Machine-learning estimates for known or invented materials

Formula & Method & Remark & Electron tunneling barrier [eV] \\
\hline
film of Sc$_{0.6}$Sn$_{0.4}$O$_{1.7}$ on InGaP$_2$ & ML-r²SCAN with hybrid band edges & a learned potential made the glass; this method failed a lab check & 0.50 \\